Estimates, from a fitted model

# ML-estimated linear thermal expansion coefficient [×10⁻⁶ K⁻¹]; ML-estimated bulk modulus K [GPa]
Pr6MnBi2: 13 48.0
KLi4YMo4O16: 18 44.3
FeCr1.98As0.02O4: 6.3 185
CsAlSe2: 26 15.8
Zn0.89Cu1.11: 20 118
Co2Ti1.24Sn0.76: 11 165
Na3Sc2FeO6: 12 114
SrAsS: 13 43.4
Cs2BrN3: 39 17.0
CsAlBV2HO9: 13 49.2
TaAsO5: 2.1 67
LiBiMo2O8: 13 75
Nb2As5: 9 130
TiNb0.75N0.25: 7.6 166
Mg3Al2Ge3O12: 6.7 161
Cr9C8: 9 291
BaTeP2O8: 15 46.0
PdSi4: 10 133
Ge0.92Cd0.08Te: 15 36.5
SeNi3: 14 143
Eu6Te2O15: 9 136
LiAlNiF6 (P-31c, No. 163): 16 80
NdFeSe3: 14 69
Hf4Pd2N: 9 183
Sr0.87Ca0.13CO3: 23 63
STa3: 7.4 219
Ru0.16Cr0.84O2: 7.5 237
Ag5Ge: 21 95
Na6W6S2O25: 21 45.2
CsPrSe2: 16 35.6
La2Dy6Ni9O21: 11 166
AlTeF: 16 28.3